Calculated results with some random noise added

approximate r2SCAN predicts that interstitial As diffusion in In2O3 [Ia-3] (bixbyite, charge +3) has a migration barrier (in all three dimensions) of 1.2 eV.